Neural-network predictions for materials that may not exist (not calculations).

We ran ML-r²SCAN on amorphous Si0.75Y0.25O1.88 (remark: a learned potential made the glass) and found that its E_form is -3.12 eV per atom.
When Ga2AgLiS4 (I-4) is calculated with ML-r²SCAN, the estimated bandgap is 2.47 eV.